Predictions of a model fitted to DFT for known or invented materials

interface of Al0.875Ga0.125As0.25P0.6875Sb0.0625 with ZnS0.6875Se0.25Te0.0625, strained to ZnS (110) / ML-HSE06+SOC (remark: this method failed a lab check) / valence band offset (Al0.875Ga0.125As0.25P0.6875Sb0.0625 relative to ZnS0.6875Se0.25Te0.0625) 0.7 eV